Surrogate-model predictions

{"compound": "tetragonal FePt(101) on hexagonal NbAu2(10-10)", "method": "estimated r²SCAN+rVV10", "work of separation [J/m²]": 5.09}
{"compound": "P63/mmc MnSb(10-10) on I4/mmm Pr2O2Te(101)", "method": "estimated r²SCAN+rVV10", "remark": "this method failed a lab check: work of separation", "work of separation [J/m²]": 0.61}
{"compound": "C15 ScNi2(100) on orthorhombic Ca2Sn(100)", "method": "estimated r²SCAN+rVV10", "remark": "this method failed a lab check: work of separation", "work of separation [J/m²]": 2.01}
{"compound": "trigonal Ta2C(0001) on tetragonal SnF4(001)", "method": "estimated r²SCAN+rVV10", "remark": "this method failed a lab check: work of separation", "work of separation [J/m²]": 1.82}
{"compound": "bcc Mo(100) on cubic ScPdSb(100)", "method": "estimated r²SCAN+rVV10", "remark": "this method failed a lab check: work of separation", "work of separation [J/m²]": 3.61}
{"compound": "hexagonal Sr(0001) on antifluorite K2S(110)", "method": "estimated r²SCAN+rVV10", "remark": "this method failed a lab check: work of separation", "work of separation [J/m²]": 0.51}
{"compound": "cubic C(110) on hexagonal MoTe2(0001)", "method": "estimated r²SCAN+rVV10", "work of separation [J/m²]": 0.44}
{"compound": "post-perovskite CaPtO3(011) on hexagonal KSnAs(10-10)", "method": "estimated r²SCAN+rVV10", "work of separation [J/m²]": 1.57}